Task: estimate the ML-r2SCAN with HSE06 band edges result for aluminum replacing zinc in rhombohedral ZrZnBi₂O₆ [#146] (remark: further charges may be stable).
Answer: transition level ε(+1/0) measured from the VBM 3.3 eV

Q: What does ML-r2SCAN+rVV10 with HSE06 band edges give for interstitial B in InBO3 [Cmcm] (remark: further charges may be stable)?
A: The transition level ε(+1/0) measured from the VBM is 4.0 eV.

Q: What does ML-r2SCAN with HSE06 band edges give for a scandium vacancy in monoclinic Sn₂ScSr₂SbP₄O₁₈ [#14] (remark: further charges may be stable)?
A: The transition level ε(+1/0) measured from the VBM is 0.7 eV.

Q: What does ML-DD-RSH-CAM give for nitrogen replacing oxygen in C-type dysprosium sesquioxide (remark: further charges may be stable; 4f levels left out)?
A: The transition level ε(+1/0) measured from the VBM is 2.8 eV.